crystal & theory & remark & density [g/cc] \\
\hline
amorphous (CaO)$_{0.837}$(La$_{2}$O$_{3}$)$_{0.163}$ & ML-r²SCAN+rVV10 & a learned potential made the glass & 4.0 \\
amorphous (SiO$_{2}$)$_{0.864}$(B$_{2}$O$_{3}$)$_{0.074}$(P$_{2}$O$_{5}$)$_{0.062}$ & ML-r²SCAN+rVV10 & a learned potential made the glass & 2.2 \\